Estimated by a model fitted to DFT

compound  space group  system  method  association energy for Al_Si(-1) + Na_Si(-1) → Al_Si–Na_Si(-2) [eV]
β-Si3N4  P63/m  Al at a Si site paired with substitutional Na on the Si sublattice  ML-estimated HSE06  -0.17